# Surrogate-model predictions for possibly hypothetical materials (not calculations)

ML-r²SCAN run on Ba₂Mn₂OSe₂I₂ (I4/mmm, no. 139) finished: formation energy = -1.82 eV/atom
ML-r²SCAN+rVV10 run on UIn₃ (Pm3̄m, no. 221) finished: formation energy = -0.27 eV/atom
ML-optB86b-vdW run on PoTe₆Pt (P2₁/c, no. 14) finished: formation energy = -0.10 eV/atom
ML-r²SCAN run on Ti₃Al₉Co₂Pt₃ (Fm3̄m, no. 225) finished: formation energy = -0.78 eV/atom
ML-r²SCAN+rVV10 run on C₁₆H₂₃N₃O₅ (P1, no. 1) finished: formation energy = -0.29 eV/atom
ML-r²SCAN run on BaPdIn (P2₁3, no. 198) finished: formation energy = -0.65 eV/atom
ML-r²SCAN+U run on Tl2MoF6 (I4/mmm) finished: formation energy = -2.46 eV/atom
ML-r²SCAN run on Ta₃TiW₃N₆ (I4/m, no. 87) finished: formation energy = -0.94 eV/atom
ML-PBE0 run on Bi2FeWO6 (R3) finished: formation energy = -1.47 eV/atom
ML-r²SCAN run on Pb₆Ga₂O₉ (R3̄m, no. 166) finished: formation energy = -1.41 eV/atom
ML-r²SCAN run on Co₂GeO₅(OCu) (Pnma, no. 62) finished: formation energy = -1.32 eV/atom
ML-r²SCAN+rVV10 run on Zn₂Al₂PN₅ (Cc, no. 9) finished: formation energy = -1.02 eV/atom
ML-r²SCAN+rVV10 run on MgZn2Se2S (Cmc21) finished: formation energy = -1.09 eV/atom
ML-r²SCAN run on AuMg₄PaS₈ (R3m, no. 160) finished: formation energy = -1.32 eV/atom
ML-OFR2 run on Sc₁₁Co₄Al₉ (Cmmm, no. 65) finished: formation energy = -0.48 eV/atom
ML-r²SCAN run on BaSrZnTeO2 (P4/mbm) finished: formation energy = -2.19 eV/atom
ML-r²SCAN+rVV10 run on Sb6Cu4CdN2O4Se3 (P212121) finished: formation energy = -0.47 eV/atom
ML-r²SCAN+rVV10 run on K₃Rb₆Sc₃Bi₂As₄S₁₈ (P3̄m1, no. 164) finished: formation energy = -1.24 eV/atom
ML-r²SCAN+U run on MgNi₂O₄ (Cmcm, no. 63) finished: formation energy = -1.53 eV/atom
ML-r²SCAN run on Mn3GaCu2SnW (Fm-3m) finished: formation energy = 0.06 eV/atom
ML-r²SCAN+U+rVV10 run on NiW₂O₇ (Pa3̄, no. 205) finished: formation energy = -1.94 eV/atom
ML-r²SCAN run on Mn₃IrRh (P4/mmm, no. 123) finished: formation energy = -0.44 eV/atom
ML-r²SCAN run on Y2InPd3Au3 (P-43m) finished: formation energy = -0.75 eV/atom
ML-r²SCAN+rVV10 run on C₁₂H₁₂CdCl₂N₄ (P1̄, no. 2) finished: formation energy = -0.15 eV/atom